## Np3S4 (I-43d)
ML-r2SCAN results
Im ε_inter at ħω = 0.75 eV: 12.7

## InNbPd6 (P4/mmm)
ML-r2SCAN results
Im ε_inter at ħω = 0.75 eV: 32.8

## La2IrSn (Cmcm)
ML-r2SCAN results
Im ε_inter at ħω = 0.75 eV: 33.2

## Zn23Ce6Se (Fm-3m)
ML-r2SCAN results
Im ε_inter at ħω = 0.75 eV: 59

## FeSi5 (F-43m)
ML-r2SCAN results
Im ε_inter at ħω = 0.75 eV: 10.6

## Zn3Ni13Ge3W (Pm-3m)
ML-r2SCAN results
Im ε_inter at ħω = 0.75 eV: 65

## SnGa2La5 (I4/mcm)
ML-r2SCAN results
Im ε_inter at ħω = 0.75 eV: 44.8

## Au3Pd28Cd2Ti6 (Pmma)
ML-r2SCAN results
Im ε_inter at ħω = 0.75 eV: 45.3